Surrogate-model predictions for known or invented materials (not calculations)

Formula  Theory  Remark  Result
Hf-Sc-Al-O-N glass (cation ratio Hf:Sc:Al = 46:36:18, N/(N+O) = 0.33)  ML-r2SCAN with HSE06's shift  a learned potential made the glass; this method failed a lab check  predicted Tauc-plot optical bandgap 3.7 eV
amorphous Si63La19Sr18 oxide  an ML model of a learned potential  -  volumetric mass density 3.5 g cm⁻³